ML-r2SCAN+rVV10 predicts that KAuS (Cmcm, orthorhombic) has a band gap pressure coefficient of -27 meV/GPa. ML-r2SCAN meta-GGA predicts that Be<sub>3</sub>Zn<sub>3</sub>Ag<sub>2</sub>HgSe<sub>8</sub> (P1, triclinic) has a band gap pressure coefficient of 51 meV/GPa. ML-r2SCAN meta-GGA gives Na<sub>3</sub>Sc(BO<sub>3</sub>)<sub>2</sub> (P2<sub>1</sub>/c, monoclinic) a band gap pressure coefficient of 78 meV/GPa. ML-r2SCAN+U predicts that HfTiMn<sub>7</sub>O<sub>15</sub> (P1, triclinic) has a band gap pressure coefficient of -12 meV/GPa. ML-r2SCAN+U gives orthorhombic gadolinium orthochromite a band gap pressure coefficient of 6 meV/GPa. ML-r2SCAN+rVV10 gives Ca<sub>5</sub>As<sub>4</sub> (Cmce, orthorhombic) a band gap pressure coefficient of -34 meV/GPa. ML-r2SCAN meta-GGA gives Y3CuGeS7 (P63) a band gap pressure coefficient of 16 meV/GPa. ML-r2SCAN meta-GGA predicts that double perovskite Sr<sub>2</sub>InSbO<sub>6</sub> has a band gap pressure coefficient of 66 meV/GPa.